CrTeO4 (C2/m)
functional: ML-r²SCAN+rVV10
elastic stiffness constant C33: 320 GPa

Sc5Sb3S (P63/mcm)
functional: ML-r2SCAN
elastic stiffness constant C33: 145 GPa

BeCr5Se8 (I-4m2)
functional: ML-r²SCAN+U and HSE06
elastic stiffness constant C33: 106 GPa

Y4RuCu2Al (R-3m)
functional: ML-r2SCAN
elastic stiffness constant C33: 132 GPa

Sr5AuZn2 (I4/mcm)
functional: ML-r2SCAN
elastic stiffness constant C33: 34 GPa

Ta2CrFeC3 (P2/m)
functional: ML-r2SCAN
elastic stiffness constant C33: 440 GPa

BaGe2O4 (R-3)
functional: ML-r2SCAN
elastic stiffness constant C33: 71 GPa

Al10In3Sn12Pd2Au18 (I4/mmm)
functional: ML-r²SCAN+rVV10
elastic stiffness constant C33: 127 GPa

Y8Si28TeIr21Pd5 (P-3m1)
functional: ML-r2SCAN
elastic stiffness constant C33: 256 GPa

BaMg9Al5Cr6 (Cm)
functional: ML-r2SCAN
elastic stiffness constant C33: 102 GPa

Ta2Ga15Ge20Ru3 (P4/mmm)
functional: ML-r2SCAN
elastic stiffness constant C33: 172 GPa

Ag2Al8Si (C2/m)
functional: ML-r2SCAN
elastic stiffness constant C33: 141 GPa

FeCoAgAu (P4mm)
functional: ML-r2SCAN
elastic stiffness constant C33: 168 GPa

Hf4AsAg (P4/mmm)
functional: ML-r2SCAN
elastic stiffness constant C33: 160 GPa

La3Rh4Al2 (C2/m)
functional: ML-r2SCAN
elastic stiffness constant C33: 128 GPa

WGa2P12 (C2/c)
functional: ML-r2SCAN
elastic stiffness constant C33: 184 GPa

LaNi3Cu2 (P6/mmm)
functional: ML-r2SCAN
elastic stiffness constant C33: 241 GPa

Ca2Pd3P2 (C2/m)
functional: ML-r2SCAN
elastic stiffness constant C33: 152 GPa

Zr6MgIr5 (Immm)
functional: ML-r2SCAN
elastic stiffness constant C33: 236 GPa

Sc3ZrSi7 (Cmcm)
functional: ML-r2SCAN
elastic stiffness constant C33: 202 GPa

Mg3FeB9Ge5 (P-62m)
functional: ML-r2SCAN
elastic stiffness constant C33: 257 GPa

Mn2(BF4)F3 (Pnma)
functional: ML-r²SCAN+rVV10
elastic stiffness constant C33: 84 GPa

Li2BaHg2Ge2 (R-3m)
functional: ML-r2SCAN
elastic stiffness constant C33: 66 GPa

Ti4AuCuSc2 (P-6m2)
functional: ML-r2SCAN
elastic stiffness constant C33: 180 GPa